All results below come from a machine-learned surrogate that estimates what the named method would give; none is a calculation or measurement. Some random noise has been added.

The ML-estimated DFT-r2SCAN value of the interfacial segregation energy for the Ru_i defect at the interface of Ge (110) with an overlayer of EuSi2 (remark: an idealized interface) is -3.54 eV.
Question: For arsenic occupying one Ge site at the Ge (110) face beneath a layer of IrGe (remark: an idealized interface), what is the segregation energy in ML-estimated DFT-r2SCAN? Answer: -1.18 eV.
What does ML-estimated DFT-r2SCAN give for the bulk-to-interface transfer energy (dopant energy at the best interface site minus that in the semiconductor) of the V3B2/Si (111) interface with one indium atom in place of a host Si atom (remark: an idealized interface)? -1.38 eV.
The ML-estimated DFT-r2SCAN functional places the segregation energy (negative when the best interface site is more stable than a site inside the semiconductor) for the ScIr/Si (110) interface with one carbon atom in an interstitial position (remark: an idealized interface) at about -1.6 eV.
Based on ML-estimated DFT-r2SCAN, the interfacial segregation energy for the GdSi2 (ThSi2 type)/Si (110) interface with a single zirconium interstitial (remark: an idealized interface) is estimated at -2.8 eV.
Going by ML-estimated DFT-r2SCAN, the segregation energy for the tantalum interstitial at the Bi/Ge (100) interface (remark: an idealized interface) should be about -1.0 eV.
The dopant segregation energy (positive if the dopant prefers the semiconductor interior to every interface site) that ML-estimated DFT-r2SCAN assigns to tellurium substituting for Si at the interface of TiIr on Si (100) (remark: an idealized interface) is about -1.4 eV.
With exchange and correlation described by ML-estimated DFT-r2SCAN, the segregation energy for interstitial tungsten at the interface that Si (111) forms with V3Pt (relaxed from COD 1538794) (remark: an idealized interface) is -2.1 eV.
ML-estimated DFT-r2SCAN | an interstitial gold atom at the CoSi (FeSi type)/Si (110) interface (remark: an idealized interface) | interface segregation energy | about -2.97 eV
Density functional theory with ML-estimated DFT-r2SCAN puts the segregation energy (best interface site versus semiconductor bulk, negative values favour pile-up) for TiGe2 on Ge (111) with substitutional selenium on the Ge site at the interface (remark: an idealized interface) at -2.6 eV.
In ML-estimated DFT-r2SCAN, the segregation energy per dopant atom associated with the N_Si substitutional defect at the plane of contact between TiGa3 and Si (100) (remark: an idealized interface) is about -2.09 eV.
Our ML-estimated DFT-r2SCAN estimate of the segregation energy (minimum dopant energy over interface sites minus its energy within the semiconductor) for the Cr3Si (A15)/Si (110) heterointerface hosting a single phosphorus atom replacing Si (remark: an idealized interface) is -1.0 eV.
ML-estimated DFT-r2SCAN | one cobalt atom in an interstitial position sitting between the a-Al0.6Nd0.4O1.5 film and the Si (100) surface (remark: an idealized interface; a learned potential made the glass) | interfacial dopant segregation energy | about -0.22 eV
